a-Sb48Se38S9Ge5 | ML-HSE06 (remark: a learned potential made the glass) | estimated energy gap excluding band tails: 1.60 eV
InP0.9375As0.0625/In0.25Al0.75As0.1875Sb0.8125 interface, (001) orientation, at the in-plane lattice constant of InP0.8125Sb0.1875 | ML-HSE06 + spin-orbit coupling (remark: this method failed a lab check) | band offset VBM(InAs0.0625P0.9375) − VBM(In0.25Al0.75As0.1875Sb0.8125): -0.69 eV
VMgLaCaO6 (Cm, #8) | ML-r²SCAN | static ε_r: 37.1
PdFeSb6 (221) (Pn-3, #201) | ML-RPBE | RPBE adsorption energy of N: 1.02 eV
Ba3LiSi2O9 (Cmcm, #63) | ML-r²SCAN | bulk modulus K: 75 GPa
CaBaB2O5 (P21/c, #14) | ML-r²SCAN | E_f: -3.04 eV per atom
SrS3 (P21/m), (100) surface, from the bulk band edges | ML-r2SCAN+rVV10 | IP: 5.13 eV
a-Al2O3-La2O3-ZrO2 (molar ratio 68.2:13.6:18.2) | ML-r²SCAN (remark: a learned potential made the glass) | static relative permittivity: 12.6
Mg2Pd5Sn (Pbam) | ML-HSE06 | estimated E_g: 0.00 eV
interface between Mo(110) and orthorhombic perovskite-type CaSnO3(001) | ML-r2SCAN+rVV10 with HSE06 band edges | electron barrier height: 0.17 eV
amorphous La74Cu26 oxide | ML-r2SCAN+rVV10 (remark: a learned potential made the glass) | E: 78 GPa
a-Se59K24Si17 | ML-r²SCAN (remark: a learned potential made the glass) | static relative permittivity: 8.4
Hf3Mg3As2Pb4C2 (C2/m, #12), neutral carbon vacancy, C-rich limit | ML-r²SCAN | ΔE_f: 2.08 eV
PdY6S4 (111) (Cmcm, #63) | ML-r²SCAN | surface energy σ: 1.00 J m-2
Pt3Mg6Ba9Se13 (P1, #1), barium-on-selenium antisite | ML-HSE06 (remark: further charges may be stable) | acceptor level (0/-1) above E_v: 1.47 eV
Bi2CdAl2BeO8 (010) (Cmce, #64) | ML-r²SCAN | surface energy σ: 0.81 J m-2